crystal & space group & system & method & remark & result \\
\hline
interface between ZrC and SiGe(100) & - & - & ML-r2SCAN & - & interfacial energy 0.93 J/m2 \\
BaZnAsF & P4/nmm & Zn on Ba's site & ML-r2SCAN with HSE06 band edges & further charges may be stable & (0/-1) level relative to the valence band maximum 0.77 eV \\
Y3Fe gate electrode on a-HfO2 & - & - & ML-r2SCAN & a learned potential made the glass & unrelaxed W_sep 3.56 J/m2 \\
Ba2V2O5 & Pnma, #62 & - & ML-r2SCAN+U & - & bulk modulus K 97 GPa \\
Sr3Ca2Au2 & P-43m, #215 & - & ML-r2SCAN & - & bulk modulus K 25.0 GPa \\
Cu(001)–rock salt-type NaF(110) interface & - & - & ML-r2SCAN+rVV10 & this method failed a lab check & work of separation W_sep 0.57 J/m2 \\
interface between Ti5Ge3 and diamond(100) & - & - & ML-r2SCAN with HSE06 band edges & this method failed a lab check & electron injection barrier 3.84 eV \\
melt-quenched amorphous Y17.7Al11.7Si10.9O47.1N12.5 & - & - & an ML model of a learned potential & - & mass density 4.01 g cm⁻³ \\
GaAs0.5625Sb0.4375/GaAs on InP(001) & - & - & ML-HSE06 + SOC & this method failed a lab check & conduction band offset Ec(second layer) − Ec(first layer) -0.19 eV \\
Ag13Al3 & Amm2, #38 & - & ML-PBEsol & - & ρ(300 K) 6.3 uOhm cm \\
Cs2LiBr3 & Immm, #71 & - & ML-r2SCAN+rVV10 & - & average electron effective mass 0.40 m0 \\
Ba2Pd3P & Pmm2 & (110) surface & an ML model of the study of adsorption in HSE06+D4 (starting from r2SCAN's structures) & - & E_ads(H) from HSE06+D4 -0.67 eV \\
β-AlGa0.75In0.25O3/β-Al0.25In0.25Ga1.5O3 heterostructure on a (001) β-In0.5Ga1.5O3 substrate & - & - & an ML model of a dielectric-dependent hybrid + SOC & this method failed a lab check & valence band offset Ev(first layer) − Ev(second layer) -0.13 eV \\
Fm-3m Au(100) on Cmce FeSi2(201) & - & - & ML-r2SCAN+rVV10 with HSE06 band edges & this method failed a lab check & electron injection barrier 1.16 eV \\
Fm-3m ZrN(100) on Fm-3m ThO2(111) & - & - & ML-r2SCAN+rVV10 with HSE06 band edges & this method failed a lab check & electron injection barrier 1.13 eV \\
Y2UFe6Ru3B6 & R-3m, #166 & neutral uranium vacancy (V_U), U-rich & ML-r2SCAN & - & energy of formation 3.39 eV \\
Sr(OH)Cl·2H2O & P4/nmm, #129 & - & ML-r2SCAN+rVV10 & without LO-TO splitting & highest optical phonon frequency at Γ 3723 cm^-1 \\
Ga2CoSn4GePd2 & C2/c, #15 & - & ML-r2SCAN & - & shear modulus 32.6 GPa \\
In2Se homobilayer & - & - & ML-r2SCAN+rVV10 & this method failed a lab check & ideal work of separation 0.409 J/m2 \\
I-42d CuBSe2(101) grown on Fm-3m HfC(100) & - & - & ML-r2SCAN+rVV10 & this method failed a lab check & work of separation W_sep 1.31 J/m2 \\
Pb3Ti gate electrode on a-Al2O3 & - & - & ML-r2SCAN & a learned potential made the glass; this method failed a lab check & EWF 4.03 eV \\
CuS2 on Cd2SeTe(110) & - & - & ML-r2SCAN & - & interfacial energy 0.14 J/m2 \\
Ti3SiO8 & C222, #21 & titanium vacancy (V_Ti) & ML-HSE06 & further charges may be stable & (+1/0) level relative to the valence band maximum 1.13 eV \\
Cd(0001)/MoSe2 monolayer contact & - & - & ML-r2SCAN+rVV10 & - & unrelaxed work of adhesion 0.47 J/m2 \\